About these data: all values are estimated by a machine-learned model of the named method and are neither calculated nor measured. Some random noise has been added.

Applied to the Cu_i defect next to Mn on the Si sublattice in silicon (remark: all defects neutral), ML-HSE06 gives the binding energy as 2.0 eV.
Q: What is the ML-r2SCAN segregation energy for interstitial Li in the interfacial region of amorphous Ga0.9Al0.1O1.5/Si(001) (remark: an idealized interface; a learned potential made the glass)? A: -2.33 eV.
This section concerns the interface between Ni(001) and rock salt-type TaN(001) containing Cl at an areal density of 10.4 nm^-2 (remark: not checked against measurements), whose relaxed adhesion energy (work per area to split the interface, minimized over which surface keeps the impurity) in ML-r2SCAN is 0.9 J/m2.
Estimated segregation energy for Zr5Ge3 on SiGe(001) with interstitial Na at the interface (remark: an idealized interface) (ML-r2SCAN): -1.8 eV.
Modelling the Nb(110)/C49-type HfSi2(111) interface with S at a coverage of 0.20 ML (remark: this method has passed no lab check, and failed one on pairs that react) with ML-r2SCAN+rVV10, one finds that the film-substrate work of separation (including relaxation, with the impurity remaining on the surface where it is more stable) is 2.52 J/m².
At the ML-r2SCAN level, the relaxed film-substrate work of separation for the Ag(001)/ZrO2(101) (tetragonal zirconia structure) stack with 4.4 Al atoms per square nanometre between the layers (remark: not checked against measurements) is about 1.0 J/m².
Note on the Mn interstitial at an interface site in the VGe2/Si(111) stack (remark: an idealized interface): segregation energy per atom (most stable interface position minus a position inside the semiconductor) with ML-r2SCAN is -2.1 eV.
The ML-r2SCAN functional places the relaxed adhesion energy (work per area to split the interface, minimized over which surface keeps the impurity) for the Os(0001)/β-YF3-type YF3(001) junction incorporating 3/4 ML of S (remark: not checked against measurements) at 0.19 J/m2.
For the Br_S substitutional defect in the first coordination shell of Cr on the Mo sublattice in monolayer MoS2, the ML-HSE06 neutral binding energy (referenced to the two isolated neutral defects, positive if pairing is favoured) is 1.4 eV.
Property: work of separation after relaxation; system: a film of Pt(001) on rutile-type RuO2(110) with N at 1/3 monolayer coverage at the interface (remark: not checked against measurements); ML-r2SCAN value: 1.7 J/m2.
